Formula	Symmetry	Method	Result
Nb5VW4 intermetallic	P4/mmm, #123	ML-r2SCAN	volume-normalised absorption cross-section of a small spherical particle in water over 700–1350 nm 4.06 μm²/μm³
RuSe2 (ruthenium diselenide)	Pnnm, #58	ML-r2SCAN	hole polaron binding energy 7.6 meV